Estimated by a model fitted to DFT

| Compound | System | Functional | Remark | Result |
|---|---|---|---|---|
| α-Al2O3 | Ca at an Al site next to interstitial Cr | surrogate HSE06 | shallow levels aren't counted | +1/0 ionization level above the VBM 3.97 eV |
| baddeleyite-type HfO2 | complex of interstitial vanadium and interstitial Ni | ML-HSE06 | shallow levels aren't counted | transition level above valence band (-1/-2) 5.41 eV |
| 4H-SiC | 1NN complex of a vacant C site with the Pd_Si substitutional defect | estimated HSE06 | shallow levels aren't counted | +2/+1 thermodynamic level below the CBM 2.95 eV |